Formula; Method; Remark; Formation energy E_f [eV per atom]
melt-quenched amorphous Ti–Al–Si–Sc–O (14.4 at.% Ti, 10.1 at.% Al, 5.8 at.% Si, 5.8 at.% Sc and 64 at.% O); ML-r2SCAN; a learned potential made the glass; -3.11
amorphous Ge20Se69As11; ML-r²SCAN+D3; a learned potential made the glass; -0.11
melt-quenched amorphous Si–Sr–Sc–O (19.8 at.% Si, 17.4 at.% Sr, 2.4 at.% Sc and 60.5 at.% O); ML-r2SCAN; a learned potential made the glass; -3.19
amorphous Sb34La30Sc22Mg14 oxide; ML-r2SCAN; a learned potential made the glass; -2.89